Compound & Theory & Remark & Result \\
\hline
amorphous Si90Sr10 oxynitride with 38% N & ML-HSE06 & a learned potential made the glass & predicted gap with tail states 4.35 eV \\
amorphous silicon titanium yttrium oxynitride (Ti/(Si+Ti+Y) = 0.22, Y/(Si+Ti+Y) = 0.11, N/(N+O) = 0.24) & ML-HSE06 & a learned potential made the glass & predicted gap with tail states 3.35 eV \\
a-S0.5Ge0.38Sb0.12 & ML-HSE06 & a learned potential made the glass & predicted bandgap without tail states 2.00 eV \\
amorphous Si42Ta30Mg28 oxynitride with 23% N & ML-HSE06 & a learned potential made the glass & predicted gap with tail states 3.85 eV \\
a-S0.56Ge0.28Sb0.16 & ML-HSE06 & a learned potential made the glass & predicted bandgap without tail states 2.30 eV \\
a-Mg0.39Al0.39Si0.22O1.42 & ML-r2SCAN & a learned potential made the glass & predicted gap with tail states 4.02 eV \\
amorphous Ge23Si23Sb9Te20Se25 & ML-HSE06 & a learned potential made the glass & predicted bandgap without tail states 1.63 eV \\
a-Al0.45Si0.38Ta0.17O1.86 & ML-HSE06 & a learned potential made the glass & predicted gap with tail states 5.07 eV \\